Machine-learning estimates for real and hypothetical materials.

Q: What does ML-HSE give for a (1 0 0)-oriented surface of Ba₂GeTe₂S₂ (P2₁/m) (from the bulk band edges)?
A: The E_vac − E_VBM is 5.07 eV.

Q: What does ML-HSE give for a (101̄4)-oriented surface of FeCl₃ (R3̄) (from the bulk band edges)?
A: The E_vac − E_VBM is 8.82 eV.

Task: estimate the ML-HSE result for a (1 0 1)-oriented surface of SrAcTcN₄ (P2₁/m) (from the bulk band edges).
Answer: E_vac − E_VBM 4.30 eV

Task: estimate the ML-HSE result for the (011) surface of BaSm2MgO5 (Immm) (from the bulk band edges) (remark: 4f levels left out).
Answer: E_vac − E_VBM 4.46 eV